Estimated by a model fitted to DFT

baddeleyite-type HfO2, single Fe interstitial directly beside the Li-on-Hf substitution by surrogate HSE06 -> binding energy (positive if they attract) (Li_Hf(-3) + Fe_i(+3) → Li_Hf–Fe_i(0)) 3.89 eV
monoclinic Ga2O3, interstitial F next to an extra, interstitial Ga atom by ML-predicted HSE06 -> binding energy (positive if they attract) (F_i(-1) + Ga_i(+3) → F_i–Ga_i(+2)) 1.74 eV